Surrogate-model predictions for materials that may not exist (not simulated directly)

According to ML-r2SCAN+rVV10, monolayer SnSe2 on Rh(100) has an energy per unit area to separate the interface into unrelaxed slabs of 5.2 J/m2.

At the ML-DFT (r2SCAN) level, Na2BaMgI6 [P21, no. 4] shows a formation enthalpy of -1.6 eV per atom.

According to ML-DFT (r2SCAN), the (01-11) surface of HfSc7Ga10Pb2 [P3] has a work function of 3.9 eV.

At the ML-DFT-PBEsol level, Y2AuZn16 (11-20) [R3m, no. 160] shows a surface energy per unit area of 1.3 J/m2.

According to ML-HSE06+SOC, the InAs0.6875P0.3125/In0.875Al0.125As heterojunction, coherently strained to (001)-oriented GaSb (remark: this method failed a lab check) has a valence band lineup (InAs0.6875P0.3125 measured from In0.875Al0.125As) of 0.0 eV.

At the ML-r2SCAN+rVV10 level, a neutral S vacancy in TiS2 [P-3m1] (S-rich) shows a ΔEf of 1.8 eV.

At the ML-DFT (r2SCAN) level, a TaIr3/4H-SiC(000-1) Schottky junction shows an energy per unit interface area of 1.5 J/m2.

At the ML-HSE06+SOC level, the Si0.96875Ge0.03125/silicon heterojunction, coherently strained to (001)-oriented Si0.25Ge0.75 (remark: this method failed a lab check) shows a conduction band lineup (Si measured from Si0.96875Ge0.03125) of 0.0 eV.

At the ML-r2SCAN on a learned potential's paths level, diffusion of interstitial manganese in MnZrGeO5 [P-1, no. 2] (ion charge: 2, path: the easiest) shows a barrier height for migration of 1.2 eV.

At the ML-DFT (r2SCAN) level, the (10-17) surface of ScIn(YO3)2 [R-3] (from the bulk band edges) shows an E_vac − E_VBM of 6.2 eV.

According to ML-r2SCAN+rVV10, BaO [P4/nmm, no. 129] (remark: without LO-TO splitting) has a highest phonon wavenumber at q = 0 (without LO–TO splitting) of 228 cm-1.

According to ML-DFT (r2SCAN), GeSn2S6 (11-1) [C2/c, no. 15] (from the bulk band edges) has an E_vac − E_VBM of 6.4 eV.

According to ML-r2SCAN+D3, glassy As72Al3Se25 (remark: a learned potential made the glass) has a predicted Eg (without band tails) of 1.4 eV.

At the ML-DFT (r2SCAN) level, W2Ga [Cmcm, no. 63] shows a bulk modulus of 246 GPa.

At the ML-DFT (LDA) level, Sr2Ag12Al5 [R-3m, no. 166] shows a predicted bandgap energy of 0.0 eV.

At the ML-DFT (r2SCAN) level, Y5V6Zn2Ga13 [P-1, no. 2] shows a formation enthalpy of -0.5 eV per atom.

At the ML-DFT (r2SCAN) level, the (10-11) surface of Y4Sc3S8 [R-3m] shows a surface energy per unit area of 0.9 J/m2.

At the ML-DFT (r2SCAN) level, Sr5GeNb36O96 [Pm, no. 6] shows a formation enthalpy of -2.9 eV per atom.

According to ML-DFT (r2SCAN), Ir and Ti on each other's sites in TiIr5Si [P4/mmm] (charge: 0) has an antisite pair formation energy (nearby sites) of 1.6 eV.

According to ML-r2SCAN+rVV10, C9H7FO4 [P-1, no. 2] has a CBM effective mass of 6 mₑ.

At the ML-DD-RSH-CAM level, Ni on Zn's site in Zn2TeS [Cm] (remark: further charges may be stable) shows a (1-/0) charge transition level above the VBM of 1.7 eV.

At the ML-r2SCAN+rVV10 and HSE06 level, Ce2CuSbS5 [Ima2, no. 46] shows a clamped-ion dielectric permittivity ε(∞) of 8.

According to ML-DFT (r2SCAN), the (010) surface of MgAlGaO4 [Cmcm] (from the bulk band edges) has an E_vac − E_VBM of 8.5 eV.

According to ML-DFT (r2SCAN), CuGaF5 [C2/c, no. 15] has an effective mass of a hole (m*h) of 15 mₑ.